Neural-network predictions for materials that may not exist (not simulated directly):

We ran ML-r²SCAN+U on cubic GeO7V2 (space group Pa-3) and found that its estimated band gap Eg is 2.97 eV.

When monoclinic Au3GaO4 (space group P2/m) is calculated with ML-DFT (r2SCAN), the estimated band gap Eg is 0.00 eV.